## ClFPb2S (space group #67)
ML-DFT-r2SCAN results
remark: without LO-TO splitting
top optical phonon: 299 cm⁻¹

## lithium tetrafluoroantimonate (space group #198)
ML-PBEsol+U results
remark: without LO-TO splitting
top optical phonon: 584 cm⁻¹

## Sr2SiO4 (space group Pnma)
ML-PBE0 results
remark: without LO-TO splitting
top optical phonon: 961 cm⁻¹

## MgS4Zn3 (space group #215)
ML-DFT-r2SCAN results
remark: without LO-TO splitting
top optical phonon: 362 cm⁻¹

## O16Si3Ta4 (space group #217)
ML-r2SCANh results
remark: without LO-TO splitting
top optical phonon: 1123 cm⁻¹

## ClInO3Sr (space group #62)
ML-r2SCAN+rVV10 results
remark: without LO-TO splitting
top optical phonon: 863 cm⁻¹

## lead magnesium tungstate (space group #205)
ML-DFT-r2SCAN results
remark: without LO-TO splitting
top optical phonon: 854 cm⁻¹

## Ga9In3N16Sc4 (space group #10)
ML-r2SCANh results
remark: without LO-TO splitting
top optical phonon: 769 cm⁻¹